Approximate values: calculated results with some random noise added.

Approximate DFT-HSE06 | diffusion of calcium-site copper via calcium vacancies in fluorite-type calcium fluoride (charge state -2, unpaired electrons: 1) | top of the highest hop in which the guest moves | 1.65 eV
What does approximate DFT-r2SCAN give for the top of the highest hop in which the guest moves of Mo migration by the vacancy mechanism in W (Im-3m, bcc, on W's site, paired with a vacancy of W)? about 1.6 eV.
Next is diffusion of oxygen-site carbon via oxygen vacancies in bixbyite scandia (charge state 0), where approximate DFT-r2SCAN puts the top of the highest hop in which the guest moves at about 2.31 eV.
Within approximate DFT-HSE06, the top of the highest hop in which the guest moves for N migration by the vacancy mechanism in InP (F-43m, zinc-blende, on P's site, paired with a vacancy of P, charge -1) comes to 1.78 eV.
The top of the highest hop in which the guest moves that approximate DFT-HSE06 assigns to diffusion of aluminum-site hafnium via aluminum vacancies in corundum aluminum oxide (charge state -2) is 2.27 eV.
Q: What is the approximate DFT-HSE06 top of the highest hop in which the guest moves for diffusion of zinc-site titanium via zinc vacancies in zinc-blende ZnSe (charge state 0)? A: about 1.0 eV.
If approximate DFT-HSE06 is used for diffusion of oxygen-site fluorine via oxygen vacancies in tetragonal tin monoxide (charge state +1), the resulting top of the highest hop in which the guest moves is 0.93 eV.
Modelling diffusion of carbon-site aluminum via carbon vacancies in diamond-cubic carbon (charge state -2, unpaired electrons: 1) (remark: The r2SCAN search in the smaller supercell gave a path whose top lies 0.2 eV above this path's highest saddle in that same cell) with approximate DFT-HSE06, one finds that the top of the highest hop in which the guest moves is about 7.65 eV.
For the top of the highest hop in which the guest moves for diffusion of silicon-site boron via silicon vacancies in 4H-silicon carbide (charge state 0, unpaired electrons: 1), the approximate DFT-HSE06 value is about 6.3 eV.
The approximate DFT-HSE06 top of the highest hop in which the guest moves for diffusion of oxygen-site fluorine via oxygen vacancies in zircon-type hafnium silicate (charge state +3) (remark: The guest and the vacancy have formal charges of one sign, so they may repel, and be kept together only by the definition; The r2SCAN search in 324 sites also met a path whose top is at only about 1.7 eV) is about 2.53 eV.
For diffusion of silicon-site phosphorus via silicon vacancies in 3C-silicon carbide (charge state +1) (remark: In r2SCAN the search met a form with two or more host atoms on other elements' sites, 3.4 eV under the path's top; The program warned of excitonic_instability at the lowest form or on the highest hop, so an electronic state may not be the lowest; At the highest saddle the closed shell isn't the lowest electronic state; If the spin changes on the way, to 2 unpaired electrons, the barrier in r2SCAN could be as low as 5.68 eV; If the spin changes on the way, to 2 unpaired electrons, the barrier in HSE06 could be as low as 6.40 eV), the top of the highest hop in which the guest moves expected from approximate DFT-HSE06 is about 7.26 eV.
